Values estimated by a neural network for known or invented materials (not first-principles results)

## PbTi0.25Ge0.75O3/YLuO3 on La0.5Bi0.5ScO3(001)
an ML model of a dielectric-dependent hybrid+SOC results
remark: this method failed a lab check
valence band discontinuity ΔE$_{v}$ (positive if higher in the first layer): 0.40 eV

## Pb$_{0.5}$Sr$_{0.5}$SnO$_{3}$/SrHfO$_{3}$ heterojunction on a (001) SrTiO$_{3}$ substrate
an ML model of a dielectric-dependent hybrid+SOC results
remark: this method failed a lab check
valence band discontinuity ΔE$_{v}$ (positive if higher in the first layer): 1.03 eV

## BaGe$_{0.25}$Hf$_{0.75}$O$_{3}$/BaSnO$_{3}$ heterojunction on a (001) LaInO$_{3}$ substrate
an ML model of a dielectric-dependent hybrid+SOC results
remark: this method failed a lab check
valence band discontinuity ΔE$_{v}$ (positive if higher in the first layer): 0.15 eV

## K0.5Ag0.5NbO3/NaSbO3 on LaScO3(001)
an ML model of a dielectric-dependent hybrid+SOC results
remark: this method failed a lab check
valence band discontinuity ΔE$_{v}$ (positive if higher in the first layer): 0.78 eV

## Sr0.5Pb0.5TiO3/PbSn0.5Ti0.5O3 on Sr0.5Ca0.5GeO3(001)
an ML model of a dielectric-dependent hybrid+SOC results
remark: this method failed a lab check
valence band discontinuity ΔE$_{v}$ (positive if higher in the first layer): 0.29 eV

## β-Al1.25Ga0.75O3/β-Al0.5Ga1.5O3 on β-Ga2O3(001)
an ML model of a dielectric-dependent hybrid+SOC results
remark: this method failed a lab check
valence band discontinuity ΔE$_{v}$ (positive if higher in the first layer): -0.20 eV

## Na$_{0.5}$K$_{0.5}$TaO$_{3}$/SrTiO$_{3}$ heterojunction on a (001) SrHfO$_{3}$ substrate
an ML model of a dielectric-dependent hybrid+SOC results
remark: this method failed a lab check
valence band discontinuity ΔE$_{v}$ (positive if higher in the first layer): -0.31 eV

## YScO$_{3}$/NaSbO$_{3}$ heterojunction on a (001) GdScO$_{3}$ substrate
an ML model of a dielectric-dependent hybrid+SOC results
remark: this method failed a lab check
valence band discontinuity ΔE$_{v}$ (positive if higher in the first layer): 0.70 eV

## Ca$_{0.5}$Pb$_{0.5}$Sn$_{0.75}$Ti$_{0.25}$O$_{3}$/KNb$_{0.25}$Ta$_{0.75}$O$_{3}$ heterojunction on a (001) GdScO$_{3}$ substrate
an ML model of a dielectric-dependent hybrid+SOC results
remark: this method failed a lab check
valence band discontinuity ΔE$_{v}$ (positive if higher in the first layer): 0.96 eV

## SrSn$_{0.25}$Zr$_{0.75}$O$_{3}$/LaIn$_{0.75}$Sc$_{0.25}$O$_{3}$ heterojunction on a (001) Ba$_{0.5}$Pb$_{0.5}$Hf$_{0.25}$Sn$_{0.75}$O$_{3}$ substrate
an ML model of a dielectric-dependent hybrid+SOC results
remark: this method failed a lab check
valence band discontinuity ΔE$_{v}$ (positive if higher in the first layer): -0.64 eV

## LaLu$_{0.5}$Ga$_{0.5}$O$_{3}$/NaSbO$_{3}$ heterojunction on a (001) GdScO$_{3}$ substrate
an ML model of a dielectric-dependent hybrid+SOC results
remark: this method failed a lab check
valence band discontinuity ΔE$_{v}$ (positive if higher in the first layer): 0.91 eV

## LaScO$_{3}$/SrHfO$_{3}$ heterojunction on a (001) SrTiO$_{3}$ substrate
an ML model of a dielectric-dependent hybrid+SOC results
remark: this method failed a lab check
valence band discontinuity ΔE$_{v}$ (positive if higher in the first layer): 0.56 eV

## BiIn0.75Lu0.25O3/Ba0.5Sr0.5Ti0.5Sn0.5O3 on SrHfO3(001)
an ML model of a dielectric-dependent hybrid+SOC results
remark: this method failed a lab check
valence band discontinuity ΔE$_{v}$ (positive if higher in the first layer): 0.96 eV

## BaSnO$_{3}$/Na$_{0.5}$K$_{0.5}$SbO$_{3}$ heterojunction on a (001) NdScO$_{3}$ substrate
an ML model of a dielectric-dependent hybrid+SOC results
remark: this method failed a lab check
valence band discontinuity ΔE$_{v}$ (positive if higher in the first layer): -0.13 eV

## β-Ga$_{0.75}$Al$_{1.25}$O$_{3}$/β-In$_{0.25}$Al$_{0.75}$GaO$_{3}$ heterojunction on a (−201) β-AlGaO$_{3}$ substrate
an ML model of a dielectric-dependent hybrid+SOC results
remark: this method failed a lab check
valence band discontinuity ΔE$_{v}$ (positive if higher in the first layer): -0.42 eV

## CaSnO$_{3}$/AgSbO$_{3}$ heterojunction on a (001) PrScO$_{3}$ substrate
an ML model of a dielectric-dependent hybrid+SOC results
remark: this method failed a lab check
valence band discontinuity ΔE$_{v}$ (positive if higher in the first layer): -1.39 eV